Estimates, from a fitted model

For each compound: ML-estimated compression modulus [GPa]; ML-estimated Debye temperature [K]; ML-estimated coefficient of thermal expansion [10⁻⁶/K]
Na$_{3}$BiTe$_{3}$ | 18.7 153 28.7
EuNO$_{4}$ | 67 319 16.8
Mo$_{5}$SiNb$_{2}$ | 251 453 6.8
CsK3FeBrO6 | 34.7 247 30.1
AsS0.94Se0.06 (P21/c) | 12.1 176 30.0
Mn$_{5}$Au | 101 325 16.2
MnPPt | 136 250 11.3
monoclinic SSr$_{2}$O$_{5}$ (Cc) | 66 357 15.6
Zn(ScO$_{2}$)$_{2}$ | 173 600 8.0
Lu$_{2}$Al$_{4}$O$_{9}$ | 193 631 7.2
tetragonal CeGeO$_{4}$ (cerium(IV) germanate) (I4$_{1}$/amd) | 165 427 5.2
KAlTe2 | 20.0 172 27.6
Ca$_{7}$Sb$_{10}$Cl$_{8}$O$_{18}$ | 42.1 263 15.6
FeSCl | 29.7 260 18.9
SrFe$_{3}$O$_{4}$ | 109 418 12.9
GaSiAs | 75 378 5.8
K$_{5}$Sm$_{2}$GdF$_{14}$ | 42.9 292 23.7
FeRhSb | 135 277 11.0
Cr$_{2}$FeCuO$_{8}$ | 66 396 8.7
cubic TaTl$_{3}$Se$_{4}$ (I$\bar{4}$3m) | 22.4 103 21.4
Rh0.06Ru0.94 (P63/mmc) | 316 536 6.8
MgMnTe$_{2}$ | 35.9 179 5.2
Lu$_{2}$Cr$_{0.2}$Al$_{0.8}$FeS$_{6}$ | 73 283 8.9
Ba$_{2}$FeReS$_{6}$ | 56 245 14.6